Estimates, from a fitted model

For each compound: ML-estimated photoelectric work function [eV]; ML-estimated average volume per atom [Å³]
MgAs₆: 4.88 23
Si₀.₂₅Ga₀.₇₅: 4.36 19.2
ZnCSO: 5.19 18.3
C4F15H6NSi: 5.38 11.4
strontium monoiodide (SrI): 2.74 39
Y₆ZrB₆C₉: 3.19 12.4
Rb2LiFeC6N6 (Fm-3m): 4.47 17.2
Sn₀.₂Ge₀.₈: 4.66 25
PdW₂: 4.75 15.4
fluorine (F): 6.54 15.2
CuBi(VSe₃)₂: 5.13 22
La0.21Sr0.79B6 (Pm-3m): 2.64 10.5
Ge₂Ir: 4.77 16.7
PrB₅.₂₈₃Ge₀.₅₈₇: 3.34 10.7
Ga₂Ni: 4.61 14.8
CH6NSnF3: 4.92 10.1
Sr₀.₁La₀.₉B₆: 2.64 10.3
Ba₃Al₂Se₆: 4.08 30
As7.5P0.5Se8.1: 5.05 27
La₀.₀₇Sr₀.₉₃B₆: 3.00 10.6
TiCH₅N₂O₃: 5.17 9.6
Te₂O: 5.15 24
GePbSe₂: 4.72 26
KRu₈: 3.36 15.5